Values estimated by a neural network for materials that may not exist.

With an ML model of the study of a defect (r²SCAN, against HSE06's band edges), we obtain for N on S's site in Li4Zn3S5 (R3m) (remark: further charges may be stable) a defect formation energy at mid-gap under the most favorable growth conditions of 1.71 eV.

With ML-HSE06, we obtain for a N_Se center in orthorhombic Ba2GdInSe5 (Cmc21, #36) (remark: further charges may be stable) a (0/-1) CTL above the VBM of 0.79 eV.

With ML-RPBE, we obtain for the (001) surface of Zr2TaCP2 (I4/mmm) an energy of adsorption of CH3 (GGA-RPBE) of 0.87 eV.

Calculations on the (001) surface plane of tetragonal BaBiTe2F (P4/nmm, #129) with ML-r2SCAN yield an ionization potential of 5.26 eV.

Calculations on monoclinic Ca2Al3Bi4Se4N (P21/m, #11) with ML-HSE06 with spin-orbit coupling where it matters, averaged at 300 K, over all directions yield an average effective mass of holes with the HSE06 hybrid functional of 0.237 m₀.

With ML-r2SCAN, we obtain for orthorhombic Yb3Ta3Nb2Pd3Rh (Imma, #74) an enthalpy of formation of -0.35 eV atom⁻¹.

Calculations on rhombohedral CsLiScAgSe3 (R-3m, #166) with ML-HSE06 yield a high-frequency dielectric constant of 5.80.

With ML-r2SCAN, we obtain for a CoIn2/CdZnTe2(001) Schottky contact an interface energy of 0.43 J/m2.

With ML-r2SCAN, we obtain for monoclinic Li9ScMo3N10 (P2/m, #10) a bulk modulus B of 94 GPa.

Calculations on monolayer SnO on MoSi2(110) with ML-r²SCAN+rVV10 yield an unrelaxed interfacial cleavage energy of 1.30 J/m2.

With ML-r²SCAN+rVV10 with HSE06 band edges, we obtain for the yttrium(0001)/platinum diselenide monolayer junction (remark: this method failed a lab check) an n-type SBH of 1.22 eV.

With ML-r2SCAN, we obtain for the (010) surface plane of orthorhombic Mg8SiAg3Sb5 (Cmm2, #35) a specific surface energy of 0.54 J/m2.

Calculations on Ti8SiN7 (Fm-3m) with ML-r2SCAN yield an α_V/3 at 300 K of 7.9 10⁻⁶/K.

With ML-r2SCAN, we obtain for a Ni2Ga3/Ga2AsP(001) Schottky contact an interface energy of 1.17 J/m2.

With ML-r2SCAN, we obtain for PdAg5Au6 (C2/m) a G-modulus of 31.1 GPa.

With ML-r²SCAN with HSE06 band edges, we obtain for a Ru2Si/zinc oxide (000-1) Schottky contact (remark: this method failed a lab check) an n-type SBH of -0.12 eV.